Values estimated by a neural network for real and hypothetical materials:

Calculations on CsGeOS$_{2}$Tl (Aem2) with ML-r²SCAN yield a r2SCAN band gap without spin-orbit coupling of 2.82 eV. With ML-r²SCAN, we obtain for Ca$_{4}$Hf$_{3}$O$_{12}$Sn (P$\bar{1}$) a r2SCAN band gap without spin-orbit coupling of 5.01 eV. With ML-r²SCAN, we obtain for AsBH$_{5}$Li (P6$_{3}$mc) a r2SCAN band gap without spin-orbit coupling of 4.18 eV. With ML-r²SCAN, we obtain for Ra2GeO4 (I4/mmm) a r2SCAN band gap without spin-orbit coupling of 2.62 eV. With ML-r²SCAN, we obtain for Ho$_{2}$SrTe$_{4}$ (R$\bar{3}$m) (remark: 4f levels left out) a r2SCAN band gap without spin-orbit coupling of 1.32 eV. Calculations on Cu$_{2}$Ga$_{2}$Sb$_{8}$Te$_{17}$ (P$\bar{1}$) with ML-r²SCAN yield a r2SCAN band gap without spin-orbit coupling of 0.36 eV. Calculations on Ac$_{2}$BiK$_{4}$O$_{8}$Sc (P2/m) with ML-r²SCAN yield a r2SCAN band gap without spin-orbit coupling of 2.97 eV. With ML-r²SCAN, we obtain for BeCsS$_{4}$VZn (R$\bar{3}$) a r2SCAN band gap without spin-orbit coupling of 0.68 eV. With ML-r²SCAN, we obtain for Ba$_{2}$Br$_{2}$O$_{17}$Te$_{7}$ (P2/c) a r2SCAN band gap without spin-orbit coupling of 2.93 eV. With ML-r²SCAN, we obtain for Cs5BiTe4O16 (C2/c) a r2SCAN band gap without spin-orbit coupling of 2.75 eV. Calculations on C$_{9}$H$_{6}$N$_{2}$OS$_{2}$ (P$\bar{1}$) with ML-r²SCAN yield a r2SCAN band gap without spin-orbit coupling of 1.97 eV. With ML-r²SCAN, we obtain for Cs10Ba3Ra2Zn10O20 (P-3m1) a r2SCAN band gap without spin-orbit coupling of 2.31 eV. With ML-r²SCAN, we obtain for Cl$_{2}$Ga$_{2}$I$_{4}$Zr (C2/m) a r2SCAN band gap without spin-orbit coupling of 1.54 eV. With ML-r²SCAN, we obtain for BaBF5 (P21/c) a r2SCAN band gap without spin-orbit coupling of 8.33 eV. Calculations on Ag$_{6}$HfNb$_{3}$Rb$_{3}$S$_{14}$ (Ama2) with ML-r²SCAN yield a r2SCAN band gap without spin-orbit coupling of 2.04 eV. Calculations on MgSn2Se4 (C2) with ML-r²SCAN yield a r2SCAN band gap without spin-orbit coupling of 0.74 eV. Calculations on P19H16ClRh (C2) with ML-r²SCAN yield a r2SCAN band gap without spin-orbit coupling of 0.98 eV. Calculations on CaCr2(O2)(ClO4)2 (P21/c) with ML-r²SCAN yield a r2SCAN band gap without spin-orbit coupling of 2.11 eV. Calculations on F$_{2}$Ge$_{11}$H$_{15}$P (P$\bar{1}$) with ML-r²SCAN yield a r2SCAN band gap without spin-orbit coupling of 2.30 eV. Calculations on BeCdSe$_{2}$ (Pna2$_{1}$) with ML-r²SCAN yield a r2SCAN band gap without spin-orbit coupling of 2.38 eV. Calculations on As$_{5}$Ca$_{3}$Ge$_{2}$Hg$_{2}$P$_{3}$ (Cc) with ML-r²SCAN yield a r2SCAN band gap without spin-orbit coupling of 0.63 eV. Calculations on C$_{15}$H$_{12}$BF$_{4}$N$_{3}$O (P$\bar{1}$) with ML-r²SCAN yield a r2SCAN band gap without spin-orbit coupling of 2.06 eV. With ML-r²SCAN, we obtain for La$_{2}$Hf$_{2}$O$_{7}$ (LHO) (Cm) a r2SCAN band gap without spin-orbit coupling of 4.70 eV. With ML-r²SCAN, we obtain for Cl$_{2}$I$_{4}$LaY (P$\bar{6}$m2) a r2SCAN band gap without spin-orbit coupling of 2.84 eV.